Throughout this document, values are a machine-learned model's estimates of what the named functional would produce, not calculations or measurements. Some random noise has been added.

Estimated pair binding energy (neutral pair from neutral constituents, energy released on pairing) for the germanium-chlorine pair (GeGa–ClP) in 3C-gallium phosphide (surrogate DFT-HSE06): 0.30 eV.
Q: What is the surrogate DFT-HSE06 binding energy (neutral pair from neutral constituents, energy cost of separating the pair) for the Co–S complex (Co_Ga–S_O) in ZnGaInO4 (P2/m, no. 10, alloy with ordered site occupancy)? A: about 1.0 eV.
For an adsorbed gold atom adjacent to indium occupying one W site in 1L-WS₂, surrogate DFT-HSE06 gives the neutral complex binding energy as about 1.23 eV.
Surrogate DFT-HSE06 predicts the neutral-pair binding energy for a pair of adjacent defects in 1L-WS₂ comprising one bismuth atom in place of a host S atom and the cobalt adatom to be 1.7 eV.
The short answer is that the surrogate DFT-HSE06 complex binding energy (isolated defects minus complex) for neutral pair from neutral constituents for Ge on La's site next to interstitial Ni in hexagonal La2O3 (P-3m1) is about 1.7 eV.
The surrogate DFT-HSE06 value of the neutral binding energy (referenced to the two isolated neutral defects, positive if pairing is favoured) for silicon occupying one Mo site immediately neighbouring arsenic occupying one S site in 1L-MoS₂ is about 0.7 eV.
Density functional theory with surrogate DFT-HSE06 puts the Eb (positive means attraction) for neutral defects for Pd on Ga's site next to interstitial Ta in β-Ga2O3 (C2/m) at 3.5 eV.
